Estimated by a model fitted to DFT

According to surrogate r2SCAN+rVV10, rhombohedral KNO3(11-20) on top of hexagonal MoS2(0001) has a work per unit area to separate the interface into two free surfaces of 0.26 J m⁻².